β-Ga2O3(001) contacted by HfN
functional: ML-r2SCAN with HSE06 band edges
remark: this method failed a lab check
n-type Schottky barrier height: -0.1 eV

YNi3 on CdTe(110)
functional: ML-r2SCAN with HSE06 band edges
remark: this method failed a lab check
n-type Schottky barrier height: -0.1 eV

Zr2Pd on O-terminated diamond(111)
functional: ML-r2SCAN with HSE06 band edges
remark: this method failed a lab check
n-type Schottky barrier height: 3.6 eV

6H-SiC(000-1) contacted by TaC
functional: ML-r2SCAN with HSE06 band edges
remark: this method failed a lab check
n-type Schottky barrier height: 0.1 eV

Ga2AsP(001) contacted by MoRh3
functional: ML-r2SCAN with HSE06 band edges
remark: this method failed a lab check
n-type Schottky barrier height: 1.1 eV

YGe on AlN(10-10)
functional: ML-r2SCAN with HSE06 band edges
remark: this method failed a lab check
n-type Schottky barrier height: 2.4 eV

InAlAs2(001) contacted by ScB12
functional: ML-r2SCAN with HSE06 band edges
remark: this method failed a lab check
n-type Schottky barrier height: 0.4 eV

CoSn2 on Ge(110)
functional: ML-r2SCAN with HSE06 band edges
remark: this method failed a lab check
n-type Schottky barrier height: 0.6 eV